compound, symmetry, system, method, remark, formation energy (EF = Eg/2) [eV]
MgMoHfO6, P21212, "O vacancy, in the growth that favours it most", ML-r²SCAN+rVV10 with HSE06 band edges, further charges may be stable, -0.16
Ba2Sn3O8, C2/m, "interstitial tin, growth conditions giving the lowest defect formation energy", ML-r²SCAN with HSE06 band edges, further charges may be stable, 0.61
CaCuAs, P63/mmc, "O on As's site, in the growth that favours it most", ML-r²SCAN with HSE06 band edges, further charges may be stable, 3.53
SrSO4, P4/nbm, "interstitial O, in the growth that favours it most", ML-r²SCAN with HSE06 band edges, further charges may be stable, 3.04
Na2ZrTeO6, R3, "Te on Na's site, in the growth that favours it most", ML-r²SCAN with HSE06 band edges, further charges may be stable, 1.80
Ba6Y3Nb2VO18, P21/c, "zirconium at the yttrium position, growth conditions giving the lowest defect formation energy", ML-r²SCAN with HSE06 band edges, further charges may be stable, -1.49
CaIn4S7, Pmn21, "indium on the sulfur site, growth conditions giving the lowest defect formation energy", ML-r²SCAN with HSE06 band edges, further charges may be stable, 1.18
SmSc2In3Se6, C2/m, "Sn on In's site, in the growth that favours it most", ML-r²SCAN+rVV10 with HSE06 band edges, further charges may be stable, 0.80